Estimates, from a fitted model

For each compound: ML-estimated melting point [K]; ML-estimated volume per atom [Å³ per atom]; ML-estimated elastic modulus [gigapascals]; ML-estimated modulus of compression [gigapascals]; ML-estimated heat conductivity [W m⁻¹ K⁻¹]
MoNi 1798 13.07 287 243 36.2
NdNiIn5 (P4/mmm) 1176 22.6 92 70 42.5
BeSiP2 1990 16.54 175 105 65
EuZnGeSe4 1212 26.3 49.4 38.3 1.17
SmSeI 1546 34.6 34.1 24.8 1.34
PO2 (Fm-3m) 600 13.43 44.0 27.0 5.6
Eu2Pt 1362 31.1 44.0 39.0 2.96
Ca0.9Mg0.1Pb3 877 29.4 45.0 39.2 20.6
TaC0.9212B0.0188 3997 11.01 505 347 47.3
Sn5PGa2 559 24.7 62 54 20.3
Y11Ga9Co4 1370 21.4 116 80 1.88
Ba2B2O5 1533 15.37 53 61 2.68
Ca0.29Sr0.71F2 (Fm-3m) 1605 15.45 91 72 3.72
CePt2 2130 19.33 168 159 9.7
TaI5 659 38.6 18.3 11.2 0.69
Ba2BrN 1394 29.1 50 40.6 1.22